Estimated by a model fitted to DFT

crystal	space group	system	method	remark	result
Y2O3	Ia-3	B migration by the vacancy mechanism, bixbyite, on Y's site, paired with a vacancy of Y, charge -3	ML-estimated r2SCAN	-	migration barrier 2.17 eV
tetragonal SrTiO3	-	substitutional Ge on the Sr site and As on the Sr sublattice on neighbouring sites	ML-HSE06	-	neutral complex dissociation energy 0.45 eV
β-Ga2O3	-	P interstitial in the +1 charge state	ML-predicted HSE06	-	diffusion barrier 1.11 eV
periclase (MgO)	-	F on O's site next to interstitial Mn	ML-predicted HSE06	-	binding energy (positive if they attract) (F_O(+1) + Mn_i(+3) → F_O–Mn_i(+4)) -1.29 eV
wurtzite ZnO	-	one Zn atom in an interstitial position paired with a single Al atom replacing Zn at nearest-neighbour distance	ML-estimated HSE06	shallow levels aren't counted	transition level above valence band (+3/+1) 2.34 eV
θ-Al2O3	-	1NN complex of a single N atom replacing O with one Sc atom in place of a host Al atom	surrogate HSE06	shallow levels aren't counted	depth of the +3/+2 level below the CBM 6.25 eV
ZnTe	F-43m	tungsten in place of one zinc atom beside a Na_Zn substitution	surrogate HSE06	-	complex binding energy with E_F at the conduction band's bottom -0.19 eV
HfZrO4	Pc	complex of an empty O lattice site and Ta occupying one Zr site at nearest-neighbour separation, an ordered alloy	ML-HSE06	-	energy released by the reaction Ta_Zr(-1) + v_O(-2) → Ta_Zr–v_O(-3) 1.04 eV
bixbyite In2O3	Ia-3	Ag on In's site next to Cl on O's site	ML-estimated HSE06	-	binding energy (Fermi level at the host's own trapped hole's level) 0.17 eV
hexagonal La2O3	P-3m1	Y_La substitution beside Cl replacing an O atom	ML-predicted HSE06	shallow levels aren't counted	thermodynamic charge transition level (+1/0) from the valence band 4.92 eV
monoclinic O2Zr	-	vanadium at an interstitial site complexed with lithium incorporated on the zirconium sublattice	surrogate DFT-HSE06	-	E_bind for Li_Zr^{-} + vanadium_i^{3+} -> (Li_Zr–vanadium_i)^{2+} (positive if bound) 2.19 eV
SiC	F-43m	Ta migration by the vacancy mechanism, 3C, on C's site, paired with a vacancy of C, charge -2	ML-r2SCAN	-	migration barrier 4.41 eV
GaAs	F-43m	Te migration by the interstitial mechanism, zinc-blende, charge -2	estimated r2SCAN	-	hopping barrier for long-range diffusion 1.07 eV
diamond cubic silicon	Fd-3m, #227	substitutional palladium atom adjacent to vanadium at an interstitial site	ML-predicted HSE06	shallow levels aren't counted	E_CBM - E(+2/+1) 1.1 eV
wurtzite AlN	P63mc	As substituting for Al next to substitutional Na on the Al site	surrogate HSE06	shallow levels aren't counted	+1/0 level, VBM-referenced 0.88 eV
zinc-blende GaSb	-	one Ti atom in place of a host Ga atom with the Sb monovacancy as its nearest neighbour	ML-estimated HSE06	shallow levels aren't counted	0/-1 level relative to the VBM 0.6 eV